All values below are estimates from a machine-learned model of what the named method would give, not calculations or measurements. Some random noise has been added.

Method: surrogate r2SCAN meta-GGA; property: best-site segregation energy; structure: the Ir₂Si/Si(110) interface with B at an interstitial site (remark: an idealized interface); value: -3.40 eV.
The short answer is that the surrogate r2SCAN meta-GGA interfacial segregation energy for an extra Ru atom between lattice sites placed at the Mo₃Ge-on-Si(111) interface (remark: an idealized interface) is -2.5 eV.
The entry for the Al_i defect at the boundary between Si(001) and a film of ScZn (remark: an idealized interface) records the surrogate r2SCAN meta-GGA segregation energy (negative when the best interface site is more stable than a site inside the semiconductor) as -2.8 eV.
Q: What is the surrogate HSE06 hybrid DFT binding energy Eb for neutral defects (energy released on pairing) for a vacancy of Si next to interstitial Ti in diamond cubic Si (Fd-3m)? A: 2.7 eV.
The value we adopt for the surrogate HSE06 hybrid DFT Eb (neutral defects, isolated defects minus complex) of a substitutional phosphorus impurity at the oxygen site neighboring palladium in an interstitial position (P_O–Pd_i) in corundum (Al2O3) is 5.8 eV.
This section concerns an extra S atom between lattice sites at the interface that Si(110) forms with V (bcc) (remark: an idealized interface), whose solute segregation energy (energy with the dopant at its preferred interface site less that with it in the semiconductor) in surrogate r2SCAN meta-GGA is -1.63 eV.
If you need the work of adhesion (energy per area to part the interface into relaxed surfaces, leaving the impurity where the energy is lower) for Cu(111) on Ti-terminated TiB₂(0001) (aluminium diboride structure) with a sheet density of 9.8e14 B atoms per cm² between them (remark: not checked against measurements), surrogate r2SCAN meta-GGA gives about 3.7 J/m2.
